Estimates, from a fitted model

# ML-estimated band gap energy [electron volts]; ML-estimated Debye temperature θ_D [kelvins]; ML-estimated melting temperature [K]; ML-estimated formation enthalpy per atom [eV atom⁻¹]; ML-estimated shear modulus G [GPa]
R-3 CdAsS3 = 2.4 219 880 -0.37 16.9
Te0.99P0.01 = 0.42 149 676 -0.01 15.6
Cu3P0.01N0.99O0.396 = 1.6 262 1264 0.08 27.1
KNi2B0.9Al0.1O3F2 = 3.9 427 1415 -2.24 37.7
InCsSi2S6 = 3.2 224 1146 -1.02 13.2
Hg3AsS3.95ClO0.05 = 2.4 163 795 -0.34 15.1
CrS0.9O0.1Cl = 1.6 289 1077 -1.19 20.1
CeMg3P3 = 0.9 388 1667 -1.06 38.1
ZnEr2S4 = 2.8 276 1790 -1.96 30.0
Na8SiP3.9As0.1 = 1.6 335 1132 -0.57 16.1
Rb3Ta5As3Se20 = 1.4 146 1009 -0.70 10.6
ZnNd3CaB3O11 = 5.3 453 1665 -3.22 52
Cc K3Nb2As0.6Ge0.4Se11 = 1.5 173 906 -0.80 10.2
Ba3Sb4S9 = 2.0 203 1074 -1.13 15.6
Ga1.58Fe0.42O3 = 2.9 568 1747 -2.11 79
GaAs0.62Sb0.38 = 0.8 307 1158 -0.33 41.1
CsMgBr3 = 6.5 137 811 -2.00 7.1
SeSr0.14Zn0.86 = 2.6 250 1536 -1.04 24.3
Al0.06Ga0.94As = 1.5 342 1396 -0.42 45.5
Si2HgO5 = 4.5 332 959 -2.41 31.8
Nb2TbNO5 = 2.5 464 1872 -2.90 78
Na2Mn0.9Zn0.1S2O8 = 5.8 419 997 -1.96 25.6
InCsSe3 = 2.0 137 892 -0.85 9.1
K2FeSi3Se8 = 2.1 188 978 -0.83 10.7
ZnRh1.9Al0.1O4 = 2.2 431 1913 -1.29 62
Ama2 HgEuGeTe4 = 1.2 140 934 -0.66 12.9
I4/mmm Ga2Sr3O6 = 3.6 423 1777 -2.75 56
Se3Si2 = 2.5 180 819 -0.51 11.0
Zn0.37Mn0.63Ga2Se4 = 2.5 236 1263 -0.80 22.2
FeNaCs2Br6 = 1.8 144 798 -1.56 8.2
BSbSe = 1.2 280 1079 -0.13 33.5
Ag3O5RbTb2 = 2.9 254 1539 -2.07 29.6